Estimates for ideal, clean interfaces

* rhombohedral CuRhO2 (10-14) covered by zinc-blende ZnTe (110): surrogate r2SCAN+rVV10 work per unit area to separate the interface into two free surfaces 1.05 J/m^2
* trigonal Te (10-10) covered by cubic NbO (100): surrogate r2SCAN+rVV10 (remark: this method failed a lab check: work of separation) work per unit area to separate the interface into two free surfaces 2.88 J/m^2